1. Zr8TiCrMo10 (P-4): ML-DFT-r2SCAN bare plasma frequency ω$_{pl}$ 3.79 eV
2. La3NiPdSnMn3 (P4/nmm): ML-DFT-r2SCAN bare plasma frequency ω$_{pl}$ 1.75 eV
3. Zn$_{18}$Cu$_{14}$Ag$_9$Au$_{15}$ (Cm): ML-DFT-r2SCAN G 30.3 GPa
4. LaH$_2$/BAs (001): ML-DFT-r2SCAN interfacial energy -0.52 J/m2